ML estimates (not calculations).

Compound  Symmetry  Functional  Energy of formation [eV per atom]
triclinic H1 K1 Mn1 O10 P3  P-1  ML-r2SCAN+U  -2.34